Estimated by a model fitted to DFT

Q: What does ML-predicted r²SCAN give for Co(i) diffusion in zinc-blende ZnSe (charge state 0)?
A: The migration barrier is 0.29 eV.

Q: What does ML-estimated r²SCAN give for Pt(i) diffusion in bulk 2H-MoS2 (charge state +2)?
A: The migration barrier is 1.01 eV.

Q: What does ML-estimated r²SCAN give for diffusion of the Sn(Si)-V(Si) complex in C54 TiSi2?
A: The migration barrier is 1.13 eV.

Q: What does ML-r²SCAN give for W migration by the vacancy mechanism in GaN (P63mc) (wurtzite, on Ga's site, paired with a vacancy of Ga, charge 0)?
A: The migration barrier is 2.78 eV.

Q: What does ML-HSE06 give for diffusion of the C(Ge)-V(Ge) complex in diamond-cubic Ge (charge state +1)?
A: The migration barrier is 2.36 eV.

Q: What does ML-predicted HSE06 give for diffusion of the Co(Si)-V(Si) complex in 3C-SiC (charge state -2)?
A: The migration barrier is 3.54 eV.

Task: estimate the ML-predicted HSE06 result for Pd migration by the interstitial mechanism in ZnO (P63mc) (wurtzite, charge +2).
Answer: migration barrier 1.04 eV

Task: estimate the ML-predicted r²SCAN result for Ta(i) diffusion in zinc-blende ZnS (charge state +2).
Answer: migration barrier 1.22 eV

Task: estimate the ML-estimated r²SCAN result for He(i) diffusion in fcc Pt.
Answer: migration barrier 0.66 eV

Q: What does ML-predicted r²SCAN give for diffusion of the Se(O)-V(O) complex in tetragonal ZrO2 (charge state +2)?
A: The migration barrier is 1.85 eV.

Task: estimate the ML-predicted r²SCAN result for Ba(i) diffusion in zircon-type HfSiO4 (charge state +2).
Answer: migration barrier 0.73 eV

Task: estimate the ML-estimated r²SCAN result for Se migration by the interstitial mechanism in La2O3 (P-3m1) (hexagonal, charge -2).
Answer: migration barrier 0.94 eV

Task: estimate the ML-predicted HSE06 result for Cd migration by the interstitial mechanism in GaAs (F-43m) (zinc-blende, charge +2).
Answer: migration barrier 0.59 eV

Q: What does ML-predicted r²SCAN give for Be migration by the vacancy mechanism in BAs (F-43m) (zinc-blende, on B's site, paired with a vacancy of B, charge -2)?
A: The migration barrier is 3.4 eV.

Task: estimate the ML-predicted r²SCAN result for Ni(i) diffusion in anatase TiO2 (charge state 0).
Answer: migration barrier 0.73 eV

Task: estimate the ML-estimated r²SCAN result for Mo(i) diffusion in rutile SnO2 (charge state +6).
Answer: migration barrier 1.31 eV